Estimated by a model fitted to DFT

diamond cubic Si (Fd-3m), interstitial Si with an extra Na atom between lattice sites as its nearest neighbour; ML-predicted HSE06; binding energy for E_F pinned at the conduction band's bottom: 1.23 eV
bixbyite In2O3 (Ia-3), nearest-neighbor pair of interstitial Cl and substitutional Te on the O sublattice; estimated HSE06; pair binding energy for a Fermi level at the host's own trapped hole's level: -1.43 eV
hafnon, HfSiO4, Sb_Hf substitution next to a vacant O site; ML-predicted HSE06; defect-pair binding energy for Sb_Hf(+1) + v_O(0) → Sb_Hf–v_O(+1): 1.55 eV
zinc-blende InP, As_In-V_In pair; ML-estimated HSE06; binding energy (positive if they attract) (As_In(+1) + v_In(-2) → As_In–v_In(-1)): 1.47 eV
wurtzite GaN (P63mc), vacant nitrogen site beside magnesium at a gallium site; ML-HSE06; neutral binding energy: 3.9 eV
cubic AlAs, Fe on Al's site next to Mn on Al's site; surrogate HSE06; binding energy (positive if they attract) (Fe_Al(0) + Mn_Al(-1) → Fe_Al–Mn_Al(-1)): 0.25 eV
alpha-quartz SiO2 (P3221), substitutional As on the O sublattice paired with F on the O site; ML-estimated HSE06; binding energy for E_F pinned at the conduction band's bottom: 0.18 eV
zinc-blende GaAs (F-43m), niobium atom occupying a gallium site paired with rhenium on the gallium site; ML-estimated HSE06; equilibrium binding energy at the valence band's top: -0.63 eV